Estimated by a model fitted to DFT

With surrogate r2SCAN+rVV10, we obtain for hexagonal vanadium diboride (10-12) on rhombohedral indium monoselenide (0001) (remark: this method failed a lab check: work of separation) a work of separation of 1.15 J/m².
Calculations on tetragonal tungsten disilicide (101) on orthorhombic Ru5Si3 (100) with surrogate r2SCAN+rVV10 yield a work of separation of 4.8 J/m².
Calculations on fcc cobalt (110) on orthorhombic Ag2BaSnSe4 (001) with surrogate r2SCAN+rVV10 (remark: this method failed a lab check: work of separation) yield a work of separation of 1.96 J/m².
Calculations on Ir(001) on TiSi-ended Ti5Si3(10−11) (Mn5Si3 structure) with surrogate r2SCAN+rVV10 (remark: this method has passed no lab check, and failed one on pairs that react) yield a work of separation of 5.64 J/m².
With surrogate r2SCAN+rVV10, we obtain for cubic SrTl (100) on cubic LuMg (100) a work of separation of 2.26 J/m².
With surrogate r2SCAN+rVV10, we obtain for rhombohedral nickel(II) sulfide (11-20) on WC-type molybdenum phosphide (10-11) a work of separation of 2.57 J/m².
With surrogate r2SCAN+rVV10, we obtain for titanium disilicide (001) (Cmcm) on fcc silver (100) a work of separation of 2.14 J/m².
With surrogate r2SCAN+rVV10, we obtain for the lithium (110)/lanthanum phosphate (001) (monazite structure) interface (remark: this method failed a lab check: a work of adhesion's change between two substrates) a work of separation of 1.1 J/m².
Calculations on tetragonal praseodymium oxyiodide (001) on silica (100) (P41212) with surrogate r2SCAN+rVV10 yield a work of separation of 0.57 J/m².
Calculations on monoclinic Ir4Si5 (100) on orthorhombic Pd2B (110) with surrogate r2SCAN+rVV10 yield a work of separation of 2.48 J/m².
With surrogate r2SCAN+rVV10, we obtain for tetragonal Nb5Se4 (110) on cubic HfRu (111) a work of separation of 2.36 J/m².
Calculations on Cc Cu2GeS3(010) on Pnma Ca2GeO4(010) with surrogate r2SCAN+rVV10 yield a work of separation of 1.13 J/m².
Calculations on cubic cesium tellurium bromide (111) on monoclinic bismuth dioxide (111) with surrogate r2SCAN+rVV10 yield a work of separation of 0.32 J/m².
Calculations on A15 Nb3Au (100) on cubic cesium lead chloride (100) with surrogate r2SCAN+rVV10 (remark: this method failed a lab check: work of separation) yield a work of separation of 1.57 J/m².
Calculations on cubic LaPd3 (111) on hexagonal niobium nitride (10-10) with surrogate r2SCAN+rVV10 yield a work of separation of 1.94 J/m².
Calculations on B2 HoRh (100) on trigonal zirconium diselenide (0001) with surrogate r2SCAN+rVV10 (remark: this method failed a lab check: work of separation) yield a work of separation of 1.89 J/m².